Machine-learning estimates, not calculations

The (Be$_{Hf}$ + O$_{i}$) complex in monoclinic hafnia (P2$_{1}$/c) was studied in ML-estimated HSE (remark: shallow levels aren't counted), where its (-/2-) thermodynamic transition level above the valence band edge equals 1.97 eV.
Within ML-estimated HSE, the (Ti$_{Zr}$ + Na$_{i}$) complex in monoclinic zirconium dioxide is found to have a pair binding energy (> 0 is attractive) for Ti$_{Zr}^{+}$ + Na$_{i}^{+}$ -> (Ti$_{Zr}$-Na$_{i}$)$^{2+}$ of 0.27 eV.
Within ML-HSE, the (Ge$_{C}$ + O$_{i}$) complex in diamond (carbon) (remark: shallow levels aren't counted) is found to have a (0/2-) thermodynamic transition level above the valence band edge of 3.91 eV.
Within surrogate HSE, the (C$_{B}$ + Fe$_{i}$) complex in c-boron nitride is found to have a pair binding energy (> 0 is attractive) for C$_{B}^{+}$ + Fe$_{i}^{+}$ -> (C$_{B}$-Fe$_{i}$)$^{2+}$ of -0.53 eV.
The (F$_{Ge}$ + Va$_{Ge}$) complex in diamond-cubic germanium was studied in estimated HSE, where its pair binding energy (> 0 is attractive) for E$_{F}$ at midgap equals 3.3 eV.
Within estimated HSE, the (H$_{i}$ + K$_{i}$) complex in 4H-silicon carbide (remark: shallow levels aren't counted) is found to have a (2+/0) thermodynamic transition level above the valence band edge of 1.33 eV.
Within ML-predicted HSE, the (Ba$_{Zr}$ + Se$_{O}$) complex in HfZrO$_{4}$ (HZO) (Pc) (modeled as an ordered alloy) is found to have a pair binding energy (> 0 is attractive) for Ba$_{Zr}^{2-}$ + Se$_{O}^{2+}$ -> (Ba$_{Zr}$-Se$_{O}$)$^{0}$ of 1.58 eV.
Within estimated r²SCAN, migration of the H interstitial in In$_{2}$O$_{3}$ (indium(III) oxide) (Ia$\bar{3}$) (bixbyite, +1 charge state) is found to have a migration barrier of 0.98 eV.
As on N's site next to interstitial Na in wurtzite AlN (P63mc) was studied in surrogate HSE, where its pair binding energy (> 0 is attractive) for neutral defects equals 0.22 eV.
Within ML-estimated HSE, the (Al$_{Si}$ + Va$_{Si}$) complex in α-quartz silicon dioxide (remark: shallow levels aren't counted) is found to have a (2-/3-) thermodynamic transition level above the valence band edge of 5.5 eV.
Within ML-predicted HSE, the (Y$_{Sc}$ + Na$_{i}$) complex in cubic scandia is found to have a pair binding energy (> 0 is attractive) for Y$_{Sc}^{0}$ + Na$_{i}^{+}$ -> (Y$_{Sc}$-Na$_{i}$)$^{+}$ of 0.04 eV.
Within ML-HSE, the (Sc$_{Zn}$ + Si$_{O}$) complex in wurtzite zinc(II) oxide is found to have a pair binding energy (> 0 is attractive) for Sc$_{Zn}^{+}$ + Si$_{O}^{+}$ -> (Sc$_{Zn}$-Si$_{O}$)$^{2+}$ of -0.2 eV.
The (As$_{N}$ + Hf$_{Ga}$) complex in hexagonal gallium(III) nitride was studied in ML-HSE (remark: shallow levels aren't counted), where its (2+/+) thermodynamic transition level above the valence band edge equals 0.04 eV.
The (Fe$_{Ga}$ + Fe$_{In}$) complex in CuAu-I ordered InGaAs$_{2}$ (P$\bar{4}$m2) (modeled as an ordered alloy) was studied in ML-HSE, where its pair binding energy (> 0 is attractive) for Fe$_{Ga}^{-}$ + Fe$_{In}^{0}$ -> (Fe$_{Ga}$-Fe$_{In}$)$^{-}$ equals 0.18 eV.
Va$_{O}$-mediated P$_{O}$ diffusion in HfSiO$_{4}$ (hafnium orthosilicate) (I4$_{1}$/amd) (zircon-type, +1 charge state) was studied in ML-HSE, where its migration barrier equals 2.68 eV.
Within estimated HSE, the (Na$_{Zn}$ + Ti$_{Zn}$) complex in zinc-blende ZnSe (F$\bar{4}$3m) (remark: shallow levels aren't counted) is found to have a (+/0) thermodynamic transition level above the valence band edge of 1.37 eV.
The (O$_{P}$ + Sr$_{Ga}$) complex in 3C-gallium(III) phosphide was studied in ML-predicted HSE (remark: shallow levels aren't counted), where its acceptor ionization energy (0/-) equals 1.82 eV.
Within ML-estimated HSE, the (Se$_{O}$ + F$_{i}$) complex in alpha-aluminum oxide (remark: shallow levels aren't counted) is found to have a (2+/+) thermodynamic transition level below the conduction band edge of 6.89 eV.
Within ML-estimated HSE, Zr migration by the vacancy mechanism in Si (Fd-3m) (diamond-cubic, on Si's site, paired with a vacancy of Si, charge 0) is found to have a migration barrier of 2.24 eV.
Within ML-HSE, the (N$_{S}$ + Va$_{S}$) complex in molybdenite (molybdenum disulphide) (P6$_{3}$/mmc) (remark: shallow levels aren't counted) is found to have a (0/-) thermodynamic transition level below the conduction band edge of 0.82 eV.
The (B$_{Y}$ + F$_{O}$) complex in cubic yttria (Ia$\bar{3}$) was studied in estimated HSE, where its pair binding energy (> 0 is attractive) for B$_{Y}^{+}$ + F$_{O}^{+}$ -> (B$_{Y}$-F$_{O}$)$^{2+}$ equals 0.52 eV.
Within ML-estimated r²SCAN, migration of the H interstitial in NiSi (nickel monosilicide) (Pnma) (orthorhombic) is found to have a migration barrier of 0.53 eV.
Within ML-predicted HSE, the (B$_{In}$ + P$_{i}$) complex in cubic indium(III) phosphide (F$\bar{4}$3m) is found to have a pair binding energy (> 0 is attractive) for B$_{In}^{0}$ + P$_{i}^{3+}$ -> (B$_{In}$-P$_{i}$)$^{3+}$ of 0.93 eV.
Within estimated r²SCAN, Va$_{Si}$-mediated Br$_{Si}$ diffusion in NiSi$_{2}$ (nickel disilicide) (Fm$\bar{3}$m) (fluorite-type) is found to have a migration barrier of 1.65 eV.